a Cu(111)/TiO₂(100) [P4₂/mnm] junction was studied in ML-r2SCAN+rVV10 (remark: this method failed a lab check), where its work of separation equals 0.79 J/m^2. Within ML-r2SCAN, MoAs₂(0 0 1) surface (P4₂/mnm) is found to have a work function Φ of 4.98 eV. VGePt₂ (I4̄3d) was studied in ML-r2SCAN, where its ω_p equals 2.29 eV. Within ML-HSE06, Mn₄Co₂B₂As₂O₁₇ (P222) is found to have an estimated bandgap energy of 2.46 eV. The (010) surface of Hf3Be2C4 (Pnnm) was studied in ML-r2SCAN, where its E_surf equals 1.91 J/m^2. Pt₂TiO₆(2 1 0) surface (P2/m) was studied in ML-r2SCAN, where its valence band maximum below the vacuum level equals 6.63 eV. Within ML-r2SCAN+U, LiMgO₂ (I4₁/a) is found to have a G-modulus of 63 GPa. Within ML-r2SCAN+rVV10, the Sb_Zn–Zn_Sb double antisite in ZnGe₂Sb₂ (C2/m) (charge: 0) is found to have an energy cost of swapping two nearby atoms of 1.34 eV. LiFe(SeO₄)₂ (C2/m) was studied in ML-r2SCAN+U and HSE06, where its ε(0) equals 10.3. Pd₃Ni₂Ag₂ (C2/m) was studied in ML-r2SCAN, where its ω_p equals 4.78 eV. A dilute Mo solute in Al (Fm-3m) was studied in ML-r2SCAN, where its heat of solution with respect to the pure elemental solute equals -0.88 eV. Within ML-HSE06 on a learned potential's paths, O migration by the interstitial mechanism in Ba2YSbO6 (Fm-3m) (charge: 1, path: the easiest) is found to have an E_m of 0.92 eV. Within ML-r2SCAN+rVV10, LiSrScBr₆ (P3̄1c) is found to have a G-modulus of 10.7 GPa. Within ML-r2SCAN, KMgGaO3 (P213) is found to have an ε(0) of 7.4. the Ru(112̄0)/1L-α-In₂Se₃ (octahedral In down) contact was studied in ML-r2SCAN+rVV10, where its unrelaxed W_sep equals 4.66 J/m^2. Within ML-HSEsol, ZnO2 (Pa-3) is found to have an estimated bandgap energy of 4.52 eV.